Estimates from a network trained on simulations for possibly hypothetical materials

ML-r2SCAN shifted to the HSE06 gap gives In3SrF6 (Cmmm) a refractive index n (λ = 589 nm) of 2.2.

ML-DFT (r2SCAN) gives NiLa4OS6 (Cm) (at 300 K) a heat-capacity-weighted anharmonic phonon linewidth as a percentage of frequency of 3.9.